| Crystal | Theory | Remark | E [GPa] |
|---|---|---|---|
| a-Hf0.57Sc0.25Ta0.18O1.174N0.527 | ML-r²SCAN+rVV10 | a learned potential made the glass | 152 |
| a-Zr0.85Al0.15O0.542N0.922 | ML-r²SCAN+rVV10 | a learned potential made the glass | 154 |
| amorphous La66W34 oxide | ML-r²SCAN+rVV10 | a learned potential made the glass | 63 |
| a-Si0.69Y0.31O0.847N0.665 | ML-r²SCAN+rVV10 | a learned potential made the glass | 131 |
| amorphous 41Ga2O3-41P2O5-18Y2O3 (mol%) | ML-r²SCAN+rVV10 | a learned potential made the glass | 72 |
| a-Si0.45La0.33B0.22O1.364N0.241 | ML-r²SCAN+rVV10 | a learned potential made the glass | 75 |
| a-Si49C31H20 (mass density 2.630 g cm⁻³) | ML-r²SCAN+rVV10 | a learned potential made the glass | 201 |
| a-Ge6Te71S23 | ML-r²SCAN+rVV10 | a learned potential made the glass | 18.4 |
| amorphous Fe54Si16La21Sn9 | ML-r²SCAN | a learned potential made the glass; the modulus is about 15% above a fully relaxed glass's | 73 |
| a-Zn10Si90 | ML-r²SCAN+rVV10 | a learned potential made the glass | 97 |
| amorphous Si57Lu22Ti21 oxide | ML-r²SCAN+rVV10 | a learned potential made the glass | 80 |
| amorphous 78.3WO3-13TiO2-6Al2O3-2.7Ta2O5 (mol%) | ML-r²SCAN+rVV10 | a learned potential made the glass | 42.8 |